Estimates, from a fitted model

Columns: ML-estimated band gap [eV]; ML-estimated Debye temperature θ_D [K]; ML-estimated bulk modulus [GPa]
Sb1 Se1 Te2, 0.56, 154, 29.0
Eu1 K1 P1, 0.81, 216, 28.6
Hf0.92O4SiZr0.08, 7.45, 621, 246
Cs2Sn0.9In0.1I5.95, 1.21, 97.8, 10.4
Cs2BeBr0.6Cl3.4, 7.22, 150, 14.8
Cd0.72Mg0.28Se, 2.39, 195, 51
Ho1 Rb1 Se3 Zn1, 2.51, 191, 29.2
Ag1 Cr1 Te2, 0.04, 143, 45.6